Surrogate-model predictions

We ran ML-estimated r2SCAN on Be migration by the interstitial mechanism in ZrO2 (P42/nmc) (tetragonal, charge +2) and found that its migration barrier is 1.1 eV. We ran surrogate HSE06 on the Al_C-Mo_C associate in C (Fd-3m, cubic) (remark: shallow levels aren't counted) and found that its transition level below conduction band (+1/0) is 1.72 eV. We ran ML-predicted HSE06 on the Fe_i-H_i associate in theta-Al2O3 (C2/m, monoclinic) (remark: shallow levels aren't counted) and found that its transition level above valence band (+1/0) is 3.81 eV. When S on Ge's site next to interstitial Cr in diamond-cubic Ge (Fd-3m) is calculated with ML-estimated HSE06, the binding energy (positive if they attract) (S_Ge(0) + Cr_i(+1) → S_Ge–Cr_i(+1)) is 1.27 eV. When the Ag_Zr-Si_Zr associate in ZrSiO4 (I41/amd, tetragonal) is calculated with ML-HSE06, the binding energy (positive if they attract) (between neutral defects) is 0.91 eV. When As on Si's site next to interstitial F in Si2N2O (Cmc21) is calculated with surrogate HSE06, the binding energy (positive if they attract) (As_Si(+1) + F_i(0) → As_Si–F_i(+1)) is 0.31 eV. When the C_Hf-Fe_Zr associate in HfZrO4 (Pc, monoclinic) (chemically ordered alloy) is calculated with ML-HSE06, the binding energy (positive if they attract) (C_Hf(0) + Fe_Zr(0) → C_Hf–Fe_Zr(0)) is 0.62 eV. When Ta on Si's site next to Te on C's site in 4H-SiC (P63mc) is calculated with estimated HSE06, the binding energy (positive if they attract) (Ta_Si(-1) + Te_C(0) → Ta_Si–Te_C(-1)) is 1.16 eV. We ran ML-HSE06 on the Cd_In-Ga_P associate in cubic InP (F-43m, cubic) and found that its binding energy (positive if they attract) (Cd_In(-1) + Ga_P(-1) → Cd_In–Ga_P(-2)) is -0.19 eV. We ran ML-estimated r2SCAN on diffusion of interstitial W in Cu2O (Pn-3m, cubic) (cuprite, singly positive) and found that its migration barrier is 0.92 eV. We ran ML-HSE06 on the As_Zn-K_i associate in sphalerite ZnSe (remark: shallow levels aren't counted) and found that its transition level above valence band (+1/0) is 1.24 eV. When the C_Ga-N_As associate in zinc-blende GaAs (F-43m, cubic) is calculated with estimated HSE06, the binding energy (positive if they attract) (C_Ga(0) + N_As(0) → C_Ga–N_As(0)) is 0.37 eV.